TbVO4 in I4122 was studied in ML-r2SCAN+U and HSE06, where its effective e33 along the optimum direction equals 0.00 C/m2. tetragonal Ce7U2Be3As4Ir4 in P-4m2 was studied in ML-r²SCAN, where its estimated band-gap energy (incl. SOC) equals 0.00 eV. Within ML-r2SCAN+SOC, rhombohedral CaMnI3 in R-3 is found to have a r2SCAN band gap with spin-orbit coupling of 3.00 eV. Within ML-r²SCAN, orthorhombic NaCuTiSe3 in Pnma is found to have a ν of 0.280. Within ML-HSE06+SOC, the ZnS0.3125Se0.5625Te0.125/Si1−xGex (x = 0.1875) heterojunction, pseudomorphic on Si0.46875Ge0.53125(110) is found to have an estimated energy gap of Si0.8125Ge0.1875 of 1.03 eV. Within ML-r²SCAN, orthorhombic Mg3BeO4 in Pmn2_1 (at 300 K) is found to have a lattice thermal conductivity κL of 31.5 W/(m·K). Within ML-r²SCAN, BaCuPtAu3 in R3 is found to have a λ × ρ0 of 27.4 ×10⁻¹⁶ Ω m². Au2(O2)F6 in Ibam was studied in ML-r2SCAN+rVV10, where its valence-band separation Ev1 − Ev2 equals 0.054 eV. Within ML-r2SCAN shifted to the HSE06 gap, Ho2GeO5 in C2/c is found to have a birefringence Δn at 589 nm of 0.026. SrRh6Sn4 in P-6m2 was studied in ML-r²SCAN, where its bandwidth of hyperbolic dispersion equals 0.000 eV. Within ML-r2SCAN+rVV10, NiAl(110)/Hf-terminated SrHfO3(010) (orthorhombic perovskite structure) (remark: this method failed a lab check) is found to have an effective work of adhesion min(W_sep, 2γ_metal) of 1.28 J/m^2. cubic Ho4Rh7Sb6 in Im-3m was studied in ML-r²SCAN, where its interband ε2 at 0.75 eV equals 33.5. hexagonal Er3CuMgS7 in P6_3 (at 300 K) was studied in ML-r²SCAN, where its four-phonon percentage of the total scattering rate of heat-carrying phonons equals 7.2. orthorhombic Mn4Ir2TiSi in Amm2 was studied in ML-r²SCAN, where its largest principal plasma frequency equals 2.78 eV. Li3OCl in P63 was studied in ML-r²SCAN, where its phonon contribution to the Helmholtz free energy (T = 1000 K) equals -223 meV/atom. Within ML-r²SCAN, orthorhombic InGa2V in Pmmm is found to have an elastic stiffness C11 of 152 GPa.